Surrogate-model predictions

formula, space group, case, functional, remark, result
β-Ga2O3, -, Fe interstitial with the Zn-on-Ga substitution as its nearest neighbour, surrogate HSE06, shallow levels aren't counted, +1/0 thermodynamic level (from VBM) 2.62 eV
4H-SiC, P63mc, nearest-neighbor pair of substitutional palladium on the carbon sublattice and chlorine on the silicon site, ML-HSE06, shallow levels aren't counted, ε(+3/+2) referenced to the valence band edge 0.51 eV
monoclinic ZrO2, -, Nb on the Zr sublattice directly beside the Si-on-O substitution, estimated HSE06, shallow levels aren't counted, transition level above valence band (+7/+5) 2.15 eV
C-type yttria, -, indium at the yttrium position next to vanadium at an interstitial site, ML-estimated HSE, shallow levels aren't counted, transition level above valence band (0/-1) 4.85 eV